Estimates, from a fitted model

Table. ML-estimated forbidden gap [electronvolts].
SrSbClO2 3.60
CrBi₂Cl₂O₁₁ 2.95
Y₁.₈₈La₀.₁₂Cu₂O₅ 2.25
Bi₂Te₂.₃₅S₀.₆₅ 0.25
LuNaTe2 2.30
KB₄.₉₅Ga₀.₀₅PbO₉ 3.17
NaGaSe₂ 2.93
Si₀.₃₄Ge₀.₆₆ (space group Fd3̄m, #227) 0.99
La₃Co₃SnS₁₀ 0.95
Fe₂₆Mo₁₀O₆₉ 1.97
Rb₀.₀₂Cs₀.₉₈F 9.83
As0.02P0.98 (space group Cmce) 0.31
In₂Te₁.₅Se₁.₅ (space group F4̄3m, #216) 1.25
Pr₀.₂₅Sc₀.₇₅DyS₃ 1.88
LiInGeS₄ 3.23
K₃As₀.₂Bi₁.₈Cl₉ 2.88
MgAl₂Se₄ 3.46
Li13As4N10F3 4.12
RbSr₂Si₂Ag₁₁S₁₂ 2.17
K3Mg2Cl7 (space group I4/mmm) 7.46
C₃ClCuH₅OS 3.10
Li6AsSe5I 1.92
TmBiSe3 0.60
Rb₃Ho₀.₄Y₀.₆O₃ 3.59